Approximate values from a learned model.

Within ML-DFT (r2SCAN), ZnGe2P2 [Pca21] is found to have an isotropic average of the lattice thermal conductivity tensor at 300 K without isotopic disorder (phonon Boltzmann equation, r2SCAN meta-GGA) of 18.7 W/(m K).
Within ML-r2SCAN+rVV10, W2Pt2GaMg2LiSe12 [P-1] is found to have an isotropic average of the lattice thermal conductivity tensor at 300 K without isotopic disorder (phonon Boltzmann equation, r2SCAN meta-GGA) of 2.63 W/(m K).
ordered Sn0.875Ge0.125As [F-43m] (at T = 300 K) was studied in ML-DFT (r2SCAN), where its κ_lat without phonon-isotope scattering equals 15.6 W/(m K).
TiMg14Gd2Ca2O20 [P4/mmm] (at T = 300 K) was studied in ML-r2SCAN+U, where its κ_lat without phonon-isotope scattering equals 9.0 W/(m K).
Within ML-r2SCAN+rVV10, Mg2Ga8Sb8PbS5 [R3m] is found to have an isotropic average of the lattice thermal conductivity tensor at 300 K without isotopic disorder (phonon Boltzmann equation, r2SCAN meta-GGA) of 4.6 W/(m K).
LiNa2Br3 [Pccn] (temperature: 300) was studied in ML-r2SCAN+rVV10, where its isotropic average of the lattice thermal conductivity tensor at 300 K without isotopic disorder (phonon Boltzmann equation, r2SCAN meta-GGA) equals 0.83 W/(m K).
Within ML-r2SCAN+rVV10, Ca2MgAs2 [Cmc21] (at 300 K) is found to have a κ_lat without phonon-isotope scattering of 3.20 W/(m K).
Within ML-DFT (r2SCAN), GaMnCa2S5 [Cmc21] (at T = 300 K) is found to have a κ_lat without phonon-isotope scattering of 1.71 W/(m K).
Within ML-DFT (r2SCAN), Ca2PtN2 [I4/mmm] (at 300 K) is found to have a κ_lat without phonon-isotope scattering of 10.4 W/(m K).
Within ML-DFT (r2SCAN), Ta2SrBaO7 [Immm] (at T = 300 K) is found to have a κ_lat without phonon-isotope scattering of 4.2 W/(m K).
CuInSn2SiN4 [Cc] (at 300 K) was studied in ML-r2SCAN+rVV10, where its κ_lat without phonon-isotope scattering equals 5.6 W/(m K).
AgAuIn2S4 [I-42m] was studied in ML-r2SCAN+rVV10, where its isotropic average of the lattice thermal conductivity tensor at 300 K without isotopic disorder (phonon Boltzmann equation, r2SCAN meta-GGA) equals 0.49 W/(m K).
Within ML-DFT (r2SCAN), W3V2O14 [Cm] (temperature: 300) is found to have an isotropic average of the lattice thermal conductivity tensor at 300 K without isotopic disorder (phonon Boltzmann equation, r2SCAN meta-GGA) of 3.08 W/(m K).
Ga3In4P3Se6 [F222] (at T = 300 K) was studied in ML-r2SCAN+rVV10, where its κ_lat without phonon-isotope scattering equals 4.3 W/(m K).
Within ML-r2SCAN+rVV10, AgIn4AlSe8 [P-42m] (at 300 K) is found to have a κ_lat without phonon-isotope scattering of 1.65 W/(m K).
YTlS2 [R-3m] was studied in ML-DFT (r2SCAN), where its isotropic average of the lattice thermal conductivity tensor at 300 K without isotopic disorder (phonon Boltzmann equation, r2SCAN meta-GGA) equals 1.93 W/(m K).
Within ML-DFT (r2SCAN), Mg2GeSiP4 [I-4] is found to have an isotropic average of the lattice thermal conductivity tensor at 300 K without isotopic disorder (phonon Boltzmann equation, r2SCAN meta-GGA) of 23.6 W/(m K).
CaSbO2Br [P21/m] (at T = 300 K) was studied in ML-DFT (r2SCAN), where its κ_lat without phonon-isotope scattering equals 2.86 W/(m K).
Within ML-DFT (r2SCAN), RhAuO2 [P63/mmc] (at T = 300 K) is found to have a κ_lat without phonon-isotope scattering of 78 W/(m K).
Within ML-DFT (r2SCAN), AlGaIn2O6 [Cm] (at T = 300 K) is found to have a κ_lat without phonon-isotope scattering of 12.3 W/(m K).
Within ML-DFT (r2SCAN), ZnBi2F8 [C2/m] (at T = 300 K) is found to have a κ_lat without phonon-isotope scattering of 1.49 W/(m K).
Al2BaLi4P4 [Immm] (temperature: 300) was studied in ML-DFT (r2SCAN), where its isotropic average of the lattice thermal conductivity tensor at 300 K without isotopic disorder (phonon Boltzmann equation, r2SCAN meta-GGA) equals 3.4 W/(m K).
Sr2Te2S5 [P-1] (temperature: 300) was studied in ML-r2SCAN+rVV10, where its isotropic average of the lattice thermal conductivity tensor at 300 K without isotopic disorder (phonon Boltzmann equation, r2SCAN meta-GGA) equals 0.89 W/(m K).
Ca4Ga2Si2O11 [C2] (at 300 K) was studied in ML-DFT (r2SCAN), where its κ_lat without phonon-isotope scattering equals 2.13 W/(m K).